Estimates for ideal, clean interfaces

ML-predicted r2SCAN+rVV10 predicts that a film of Ir(111) on C49-type ZrSi₂(001) (remark: this method has passed no lab check, and failed one on pairs that react) has a work of separation of 4.33 J/m².

ML-predicted r2SCAN+rVV10 gives Cu₂ZnGeSe₄(101)/ZnGeAs₂(101) a work of separation of 0.9 J/m².

ML-predicted r2SCAN+rVV10 gives a film of Pt₃Sn(111) on GeO₂(101) (rutile type) (remark: this method failed a lab check: a work of adhesion's change between two substrates) a work of separation of 1.37 J/m².

ML-predicted r2SCAN+rVV10 predicts that ThIr₅(101̄0)/tetragonal HfO₂(100) (remark: this method failed a lab check: work of separation) has a work of separation of 2.32 J/m².

ML-predicted r2SCAN+rVV10 predicts that YSi(010)/Cr₂AlC(101̄0) has a work of separation of 1.7 J/m².

ML-predicted r2SCAN+rVV10 gives YRh₂(100)/SiTe₂(011̄1) a work of separation of 2.73 J/m².

ML-predicted r2SCAN+rVV10 predicts that Fd-3m PrMg2(110) on Fd-3m La2Hf2O7(110) (remark: this method failed a lab check: work of separation) has a work of separation of 1.06 J/m².

ML-predicted r2SCAN+rVV10 predicts that a film of Sr(111) on rock salt-type TiC(110) (remark: this method has passed no lab check, and failed one on pairs that react) has a work of separation of 2.41 J/m².

ML-predicted r2SCAN+rVV10 gives Pnma Ni2Si(100) on I4/mmm Sr3Ti2O7(001) (remark: this method failed a lab check: work of separation) a work of separation of 1.24 J/m².

ML-predicted r2SCAN+rVV10 predicts that InBi(001)/LiBr(100) (remark: this method failed a lab check: work of separation) has a work of separation of 0.21 J/m².

ML-predicted r2SCAN+rVV10 predicts that Be(0001)/MgSiN₂(100) (remark: this method failed a lab check: work of separation) has a work of separation of 1.74 J/m².

ML-predicted r2SCAN+rVV10 gives P-6m2 WC(10-11) on P-3m1 Nd2O2Se(01-11) (remark: this method failed a lab check: work of separation) a work of separation of 2.01 J/m².

ML-predicted r2SCAN+rVV10 predicts that Nb₃B₄(001)/CuBSe₂(103) (remark: this method failed a lab check: work of separation) has a work of separation of 2.42 J/m².

ML-predicted r2SCAN+rVV10 predicts that Cr₂AlC(0001)/bcc W(111) has a work of separation of 4.93 J/m².

ML-predicted r2SCAN+rVV10 predicts that Fm-3m Al(111) on Pm-3m KZnF3(110) (remark: this method failed a lab check: work of separation) has a work of separation of 0.73 J/m².

ML-predicted r2SCAN+rVV10 predicts that a film of Ta(110) on Sr-ended orthorhombic perovskite-type SrZrO₃(010) (remark: this method failed a lab check: a work of adhesion's change between two substrates) has a work of separation of 1.41 J/m².

ML-predicted r2SCAN+rVV10 gives Rh(110)/PbF₂(110) (remark: this method failed a lab check: work of separation) a work of separation of 0.87 J/m².

ML-predicted r2SCAN+rVV10 predicts that P63/mcm Ti5Si3(10-10) on I4/m Zr5Te4(110) has a work of separation of 2.3 J/m².

ML-predicted r2SCAN+rVV10 gives Mn₂Au(001)/Ti(0001) a work of separation of 3.93 J/m².

ML-predicted r2SCAN+rVV10 predicts that LaZn(100)/PtGe(001) has a work of separation of 2.82 J/m².

ML-predicted r2SCAN+rVV10 predicts that Ti₅Al₂C₃(0001)/SrF₂(111) (remark: this method failed a lab check: work of separation) has a work of separation of 0.89 J/m².

ML-predicted r2SCAN+rVV10 gives Pt(110)/RuSi(100) (remark: this method failed a lab check: work of separation) a work of separation of 4.11 J/m².

ML-predicted r2SCAN+rVV10 gives Hf(101̄0)/AgI(100) (remark: this method failed a lab check: work of separation) a work of separation of 1.89 J/m².

ML-predicted r2SCAN+rVV10 gives HfN(100)/CoAl(110) a work of separation of 2.84 J/m².

ML-predicted r2SCAN+rVV10 gives LaMg(100)/PdHg(101) a work of separation of 2.47 J/m².

ML-predicted r2SCAN+rVV10 gives Pnma Pt2Ge3(100) on P63mc AlN(0001)A (remark: this method failed a lab check: work of separation) a work of separation of 2.83 J/m².

ML-predicted r2SCAN+rVV10 gives SrPd₅(101̄0)/Ni(100) a work of separation of 3.41 J/m².

ML-predicted r2SCAN+rVV10 predicts that BaNb₄O₆(100)/Li₃TaO₄(001) (remark: this method failed a lab check: work of separation) has a work of separation of 2.94 J/m².

ML-predicted r2SCAN+rVV10 predicts that Pm-3m FeCo(110) on Pm-3m TmMg(100) has a work of separation of 3.23 J/m².

ML-predicted r2SCAN+rVV10 gives CrB(021)/Cu(100) a work of separation of 4.07 J/m².

ML-predicted r2SCAN+rVV10 gives Ta(110) on RhSi(001) (FeSi structure) (remark: this method has passed no lab check, and failed one on pairs that react) a work of separation of 4.2 J/m².

ML-predicted r2SCAN+rVV10 gives PtSn(101̄0)/ZrS(001) a work of separation of 0.75 J/m².